BaC$_4$Ni$_3$O$_{12}$ (P2$_1$/c, No. 14), for T = 300 K; ML-r2SCAN+U; isotopically pure lattice thermal conductivity 2.96 W/(m·K)